Estimated by a model fitted to DFT

* cubic ZrRh₃(100) with a tetragonal MnIr(101) overlayer: ML-predicted r2SCAN+rVV10 work of interfacial separation 4.66 J/m²
* P6/mmm HfB2(0001) on R-3m Sb2Te3(0001): ML-predicted r2SCAN+rVV10 (remark: this method failed a lab check: work of separation) work of interfacial separation 2.12 J/m²
* hexagonal Zr(0001) with a cubic TaN(100) overlayer: ML-predicted r2SCAN+rVV10 work of interfacial separation 3.8 J/m²
* matlockite-type BaHBr(001) with a body-centered cubic Mo(100) overlayer: ML-predicted r2SCAN+rVV10 (remark: this method failed a lab check: work of separation) work of interfacial separation 0.83 J/m²
* orthorhombic MoGe₂(100) with a face-centered cubic Pb(100) overlayer: ML-predicted r2SCAN+rVV10 work of interfacial separation 1.58 J/m²
* orthorhombic CoAsS(100) with an α-Li₂O(111) overlayer: ML-predicted r2SCAN+rVV10 work of interfacial separation 0.42 J/m²
* monoclinic BaBiO₃(111) with a tetragonal Cu₂HgSiTe₄(110) overlayer: ML-predicted r2SCAN+rVV10 work of interfacial separation 0.71 J/m²
* tetragonal MgH₂(110) with a tetragonal CuInSe₂(101) overlayer: ML-predicted r2SCAN+rVV10 work of interfacial separation 0.87 J/m²